Surrogate-model predictions

Formula & Method & Work of separation W_sep [J m⁻²] \\
\hline
film of cubic RuAl(100) on cubic Mo3Ge(100) & ML-predicted r²SCAN+rVV10 & 5.9 \\